The (2 2 1) facet of Ti2Nb6CoN6 (No. 221) was studied in ML-DFT-r2SCAN, where its surface energy per unit area equals 2.2 J/m².
Within ML-r2SCAN+rVV10 with HSE06 band edges, a cubic magnesium silicide (111)/cubic silicon(100) junction, lattice match 2 is found to have a ΔEv (Mg2Si relative to Si) of 0.1 eV.
Within ML-r2SCAN+rVV10, Tl3Bi2Cl9 (P321) (remark: without LO-TO splitting) is found to have a highest Γ-point phonon frequency of 271 1/cm.
Within ML-DFT-r2SCAN, the (211) surface of TiMo2Rh (P42/mmc) is found to have a surface energy per unit area of 2.7 J/m².